| formula | symmetry | case | method | electron affinity [eV] |
|---|---|---|---|---|
| (1 0 0) Li2Mg2BeSe4 surface | Imm2 | from the bulk band edges | ML-HSE06 | 2.61 |